Approximate values: calculated results with some random noise added.

Question: For Be substituting for Al or Ga at the AlAs/GaAs(001) interface (1.56×10¹⁴ cm⁻²), what is the partition energy E_part (in AlAs − in GaAs) in approximate r2SCAN meta-GGA? Answer: about 0.3 eV.
Within approximate r2SCAN (VASP, unrelaxed), the E_seg relative to the bulk for B-doped a-Ti0.62(Si,Ge)0.38/Si0.5Ge0.5 contact sample 1 (dopant on Si site 2, plane 3, coordination: 2 Ge + 2 Si) comes to 0.21 eV.
For a F(O)-v(Zr) pair in monoclinic zirconium(IV) oxide (remark: F_O–v_Zr can rearrange into a lower defect), the lowest energy found at a separation of 4.91 Å relative to the nearest-neighbor pair (charge state -3) expected from approximate r2SCAN meta-GGA is 1.00 eV.
Approximate r2SCAN (VASP, on a learned potential's structure, mesh ang: 32) puts the ΔE_seg per defect for Rh Σ11(113) with Si_Rh at the tight GB site (cell ×2) at about -0.1 eV.
Question: For Al on Ge's site next to F on O's site in α-quartz GeO2 (P3121), what is the lowest energy found at a separation of 4.08 Å relative to the nearest-neighbor pair (charge state 0) in approximate r2SCAN meta-GGA? Answer: 0.91 eV.
For a system consisting of a Σ9(114) grain boundary in W with B in hole 1, the approximate r2SCAN meta-GGA ΔE_seg per defect is about -4.5 eV.
Entry for a C(Si)-O(i) pair in beta-trisilicon tetranitride (remark: C_Si–O_i(0) can rearrange into a lower defect; C_Si–O_i can rearrange into a lower defect): approximate HSE06 hybrid DFT complex binding energy (positive means attraction) for neutral defects = 1.82 eV.
Density functional theory with approximate HSE06 hybrid DFT puts the energy of segregation from the germanium interior to the interface for Bi in place of Ge or Si at the interface of Ge on Si(110) (1.59×10¹⁴ per cm²) at 0.00 eV.
Modelling Si on Hf's site next to interstitial Cu in monoclinic HfO2 (P21/c) with approximate r2SCAN meta-GGA, one finds that the complex binding energy (positive means attraction) for (Si(Hf)–Cu(i))^{•••} formed from Si(Hf)^{•} + Cu(i)^{••} is 1.08 eV.
